NiMn2V2O8 (space group R-3) by ML-r²SCAN+U shifted to the HSE06 gap => refractive index n (λ → ∞) 2.28
MgMo2O4 (space group I-4m2) by ML-r²SCAN shifted to the HSE06 gap => refractive index n (λ → ∞) 2.28